Learned estimates of DFT results (not first-principles results)

Task: estimate the ML-r²SCAN+rVV10 with HSE06 band edges result for Ag3Sn(100) (Pmmn) on a SrIn2O4(100) (Pnma) substrate (remark: this method failed a lab check).
Answer: Schottky barrier Φ_n 0.63 eV

Q: What does ML-r²SCAN+rVV10 with HSE06 band edges give for Fm-3m NbN(100) on Pmc21 AlInN2(100) [wurtzite (11-20)] (remark: this method failed a lab check)?
A: The Schottky barrier Φ_n is 0.47 eV.

Task: estimate the ML-r²SCAN+rVV10 with HSE06 band edges result for Pt5Se4(001) (P21/c) on a FeP2(101) (Pnnm) substrate (remark: this method failed a lab check).
Answer: Schottky barrier Φ_n 0.77 eV

Q: What does ML-r²SCAN+rVV10 with HSE06 band edges give for MgAu(111) (Pm-3m) on a Sr3BiN(110) (Pm-3m) substrate, coincidence cell 2 (remark: this method failed a lab check)?
A: The Schottky barrier Φ_n is 0.61 eV.